Approximate values from a learned model for possibly hypothetical materials (not simulated directly).

* rhenium in copper at 700 K: ML-r2SCAN meta-GGA free energy of grain boundary segregation -0.3 eV